Approximate values from a learned model for materials that may not exist (not simulated directly)

ML-r²SCAN predicts that orthorhombic Y7TmCoCu7Ge4 (No. 71) has a N(E_F) of 0.389 per eV per atom.
ML-r²SCAN predicts that rhombohedral Zn3Ru2Al2 (No. 166) has a mean atomic volume of 14.3 Å³/atom.
ML-r²SCAN gives hexagonal MoIr3 (No. 194) a vibrational contribution to the free energy at 50 K of 29.8 meV per atom.
ML-PBEsol+U gives orthorhombic RhVO4 (No. 18) a clamped-ion polarisability of 12.4 Å³ per formula unit.
ML-r²SCAN predicts that orthorhombic YSnGe (No. 63) has an interband ε_2 at 1.25 eV of 22.0.
ML-r²SCAN+U gives monoclinic K2LaMoO6 (No. 12) a C12 of 54 GPa.
ML-r²SCAN with HSE06 band edges gives Pm_Ca in monoclinic CaGe4O9 (No. 5) (under the most favorable growth conditions for the defect) (remark: further charges may be stable) a ΔE_f(q = +1) with the Fermi energy at the VBM of -3.55 eV.
ML-r²SCAN predicts that trigonal CdZrF6 (No. 149) has a predicted derivative of the band gap with respect to ln V of -1.14 eV.
ML-r²SCAN predicts that monoclinic Rb2Ba9Ga6Pt12 (No. 12) has a spectral width of the hyperbolic regime of 0.000 eV.
ML-r²SCAN with spin–orbit coupling predicts that monoclinic Rb2Ga2P2O9 (No. 12) has a CB spin splitting of 0.0 meV.
ML-r²SCAN predicts that orthorhombic LaAg5Ga2 (No. 71) has an interband ε_2 at 1.25 eV of 28.3.
ML-r²SCAN gives La3Sr3P4 (I-43d) an absorptive part ε_2 of the complex permittivity for 633 nm light of 3.9.